Estimated by a model fitted to DFT

surrogate HSE06 predicts that tungsten replacing a gallium atom next to a manganese atom at an interstitial site in wurtzite GaN (P63mc) has a pair binding energy (W_Ga(+2) + Mn_i(+1) → W_Ga–Mn_i(+3)) of -0.41 eV.
estimated HSE06 gives a complex of a single C atom replacing O and the Be_Si substitutional defect at nearest-neighbour separation in α-quartz SiO2 a pair binding energy (Be_Si(-1) + C_O(+2) → Be_Si–C_O(+1)) of 6.59 eV.
estimated HSE06 predicts that the As_O-V_Al complex in α-Al2O3 has a binding energy associated with As_O(-1) + v_Al(-3) → As_O–v_Al(-4) of -0.34 eV.
ML-HSE06 predicts that Li on Hf's site next to interstitial K in monoclinic HfO2 has a stabilization energy of the pair in Li_Hf(-3) + K_i(+1) → Li_Hf–K_i(-2) of 1.98 eV.
ML-HSE06 predicts that Ba at a site normally held by Si paired with C at a site normally held by Si at nearest-neighbour distance in β-Si3N4 has a pair binding energy at total charge -4 of 0.09 eV.
ML-HSE06 predicts that C on the O sublattice as a nearest neighbour of one Zn atom in place of a host Sc atom in bixbyite Sc2O3 has a binding energy (positive if they attract) (between neutral defects) of 3.56 eV.
surrogate HSE06 gives a single H interstitial and substitutional Pt on the Ge site side by side in zinc-blende SiGe (F-43m) (an ordered alloy) a binding energy for Pt_Ge(0) + H_i(-1) → Pt_Ge–H_i(-1) of 1.05 eV.
ML-estimated HSE06 predicts that F migration by the interstitial mechanism in ZnSe (F-43m) (zinc-blende, charge +1) has a hopping barrier for long-range diffusion of 1.51 eV.